ML-DFT-r2SCAN gives amorphous Nb0.86Al0.07Ta0.07 (remark: a learned potential made the glass; the modulus is about 15% above a fully relaxed glass's) a Young's modulus E of 108 GPa.